Approximate values: calculated results with some random noise added.

With exchange and correlation described by approximate HSE06 hybrid DFT, the metastable charge-state transition level (−/2−) under the CBM for B on C's site next to interstitial F in 4H-SiC (P63mc) is 1.29 eV.
The electron barrier from Nb2O5 into SiO2 for silica(101) [P4_12_12] grown on niobium pentoxide (100) [C2/c], according to approximate r2SCAN+rVV10 with HSE06 band edges, is 2.78 eV.
Method: approximate r2SCAN+rVV10 with HSE06 band edges; property: electron barrier from CsHgF3 into Ba2HfS4; structure: Ba2HfS4(001) [I4/mmm] grown on CsHgF3(100) [Pm-3m]; value: -0.33 eV.
Next is Al migration by the interstitial mechanism in ZnO (P63mc, wurtzite, charge +3) (remark: In r2SCAN a form with the displaced host atom further from the guest, or the host further rearranged, lies up to 0.3 eV below the lowest compact form), where approximate HSE06 hybrid DFT puts the Em in the (0 0 1) plane at about 1.64 eV.
Applied to Sn in place of Ga or In at the interface of In0.5Ga0.5P on GaAs(001) (1.56×10¹⁴ per cm²), approximate HSE06 hybrid DFT gives the ΔE_seg (GaAs bulk → interface) as -0.07 eV.
